Neural-network predictions for possibly hypothetical materials:

[ML-r2SCAN+rVV10] ordered W0.75Mo0.25S2 (P-6m2, #187), neutral Mo monovacancy (V_Mo), Mo-rich regime: change of net moment = 0.0 μB
[ML-r2SCAN meta-GGA] La8RuSn2 (C2/m, #12): lowest plasma frequency = 1.8 eV
[ML-r2SCAN meta-GGA] KTiMn4Bi2As3 (P4mm, #99): predicted band gap with spin-orbit coupling = 0.0 eV
[ML-r2SCAN+rVV10] orthorhombic Gd3GaO6(110) on monoclinic Y2Si2O7(110): interface dipole = -0.9 eV